Machine-learning estimates, not calculations

Compound & Symmetry & Case & Method & Remark & Result \\
\hline
CaF2 & Fm-3m & Y on Ca's site next to interstitial O & ML-HSE06 hybrid DFT & shallow levels aren't counted & transition level above valence band (0/-1) 4.24 eV \\
wurtzite AlN & P63mc & B on Al's site next to interstitial Ni & ML-HSE06 hybrid DFT & shallow levels aren't counted & transition level above valence band (+2/+1) 1.44 eV \\
tungstenite (S$_2$W) & P6$_3$/mmc & C$_{\mathrm{S}}$-Ti$_{\mathrm{W}}$ & ML-estimated HSE06 hybrid DFT & - & binding energy (positive if they attract) (between neutral defects) 0.3 eV \\
ZrO2 & P21/c & Fe migration by the interstitial mechanism, monoclinic, charge +2 & ML-estimated HSE06 hybrid DFT & - & migration barrier 3.14 eV \\
cubic AsGa & - & B$_{\mathrm{Ga}}$-Ca$_{\mathrm{Ga}}$ & surrogate HSE06 hybrid DFT & - & binding energy (positive if they attract) (Fermi level at mid-gap) 0.22 eV \\
beta-CSi & - & Vac$_{\mathrm{C}}$-Li$_{\mathrm{i}}$ & ML-HSE06 hybrid DFT & - & binding energy (positive if they attract) (v_C(+2) + Li_i(+1) → v_C–Li_i(+3)) -0.37 eV \\
α-quartz GeO$_2$ & P3$_1$21 & Cl$_{\mathrm{O}}$-P$_{\mathrm{Ge}}$ & surrogate HSE06 hybrid DFT & - & binding energy (positive if they attract) (Fermi level at mid-gap) -1 eV \\
Ge & Fd-3m & Ni migration by the vacancy mechanism, diamond-cubic, on Ge's site, paired with a vacancy of Ge, charge 0 & estimated r2SCAN meta-GGA & - & migration barrier 0.92 eV \\
ceria (CeO$_2$) & - & Na$_{\mathrm{Ce}}$-F$_{\mathrm{i}}$ & estimated HSE06 hybrid DFT & shallow levels aren't counted & transition level above valence band (-2/-4) 1.82 eV \\
monoclinic HfO$_2$ & - & Co$_{\mathrm{i}}$ diffusion, q=+1 & ML-predicted HSE06 hybrid DFT & - & migration barrier 2.98 eV \\
anatase (O$_2$Ti) & - & Ga$_{\mathrm{Ti}}$-Re$_{\mathrm{Ti}}$ & estimated HSE06 hybrid DFT & - & binding energy (positive if they attract) (Ga_Ti(-1) + Re_Ti(+2) → Ga_Ti–Re_Ti(+1)) 0.31 eV \\
alpha-Al2O3 & R-3c & Ge on Al's site next to Na on Al's site & estimated HSE06 hybrid DFT & - & binding energy (positive if they attract) (between neutral defects) 5.57 eV \\
diamond cubic Si & Fd$\bar{3}$m & Ag$_{\mathrm{Si}}$-In$_{\mathrm{Si}}$ & estimated HSE06 hybrid DFT & - & binding energy (positive if they attract) (Fermi level at the conduction band's bottom) 0.49 eV \\
sinoite (N$_2$OSi$_2$) & - & Y$_{\mathrm{Si}}$-Zr$_{\mathrm{Si}}$ & estimated HSE06 hybrid DFT & shallow levels aren't counted & transition level above valence band (+1/0) 0.67 eV \\
B1 MgO & - & Cu$_{\mathrm{Mg}}$-N$_{\mathrm{O}}$ & ML-HSE06 hybrid DFT & - & binding energy (positive if they attract) (Cu_Mg(+1) + N_O(0) → Cu_Mg–N_O(+1)) 0.81 eV \\
tetragonal O$_3$SrTi & - & I$_{\mathrm{i}}$ diffusion, q=-1 & ML-predicted HSE06 hybrid DFT & - & migration barrier 1.48 eV \\
wurtzite OZn & - & Br$_{\mathrm{O}}$-Vac$_{\mathrm{Zn}}$ & ML-predicted HSE06 hybrid DFT & - & binding energy (positive if they attract) (Fermi level at the valence band's top) 1.64 eV \\
wurtzite GaN & - & Lu$_{\mathrm{Ga}}$-P$_{\mathrm{N}}$ & ML-estimated HSE06 hybrid DFT & - & binding energy (positive if they attract) (Fermi level at the conduction band's bottom) -0.41 eV \\
ordered ferroelectric Hf$_{0.5}$Zr$_{0.5}$O$_2$ & - & Ta$_{\mathrm{i}}$ diffusion, q=+5 & ML-estimated HSE06 hybrid DFT & - & migration barrier 2.57 eV \\
CuAu-I ordered In$_{0.5}$Ga$_{0.5}$As & P$\bar{4}$m2 & Ag$_{\mathrm{Ga}}$-Cu$_{\mathrm{i}}$, ordered mixed crystal & ML-HSE06 hybrid DFT & shallow levels aren't counted & transition level above valence band (0/-1) 0.13 eV \\
bixbyite In$_2$O$_3$ & Ia$\bar{3}$ & Be$_{\mathrm{In}}$-Vac$_{\mathrm{In}}$ & ML-estimated HSE06 hybrid DFT & - & binding energy (positive if they attract) (Be_In(+1) + v_In(+1) → Be_In–v_In(+2)) 1.21 eV \\
α-quartz O$_2$Si & P3$_2$21 & Y$_{\mathrm{Si}}$-Zr$_{\mathrm{Si}}$ & surrogate HSE06 hybrid DFT & - & binding energy (positive if they attract) (Y_Si(+1) + Zr_Si(0) → Y_Si–Zr_Si(+1)) 0.74 eV \\
cubic SeZn & - & N$_{\mathrm{Se}}$-C$_{\mathrm{i}}$ & surrogate HSE06 hybrid DFT & - & binding energy (positive if they attract) (between neutral defects) 2.65 eV \\
InGaZnO$_4$ (indium gallium zinc oxide) & P2/m & Fe$_{\mathrm{Ga}}$-Y$_{\mathrm{Zn}}$, ordered mixed crystal & ML-predicted HSE06 hybrid DFT & shallow levels aren't counted & transition level above valence band (+1/0) 2.32 eV \\
β-Ga2O3 & C2/m & C on O's site next to interstitial N & surrogate HSE06 hybrid DFT & - & binding energy (positive if they attract) (between neutral defects) 1.67 eV \\
cubic O$_3$Sc$_2$ & Ia$\bar{3}$ & W$_{\mathrm{Sc}}$-Vac$_{\mathrm{Sc}}$ & ML-estimated HSE06 hybrid DFT & - & binding energy (positive if they attract) (Fermi level at mid-gap) 2.39 eV \\
BN & F-43m & P on B's site next to interstitial Ni & ML-predicted HSE06 hybrid DFT & shallow levels aren't counted & transition level above valence band (-1/-2) 5.65 eV \\
C & Fd$\bar{3}$m & Bi$_{\mathrm{C}}$-P$_{\mathrm{C}}$ & ML-estimated HSE06 hybrid DFT & - & binding energy (positive if they attract) (Bi_C(+1) + P_C(+1) → Bi_C–P_C(+2)) -2.95 eV \\
zinc-blende ZnS & F-43m & Si on S's site next to interstitial H & ML-predicted HSE06 hybrid DFT & shallow levels aren't counted & transition level above valence band (0/-1) 1.34 eV \\
Y3Al5O12 & Ia-3d & Sn migration by the interstitial mechanism, garnet, charge +2 & surrogate r2SCAN meta-GGA & - & migration barrier 1.17 eV \\
orthorhombic F$_3$Y & - & Zr$_{\mathrm{i}}$ diffusion, q=+4 & ML-predicted r2SCAN meta-GGA & - & migration barrier 2.29 eV \\
cubic O$_3$Y$_2$ & Ia$\bar{3}$ & C$_{\mathrm{O}}$-F$_{\mathrm{O}}$ & ML-predicted HSE06 hybrid DFT & - & binding energy (positive if they attract) (Fermi level at mid-gap) -0.13 eV \\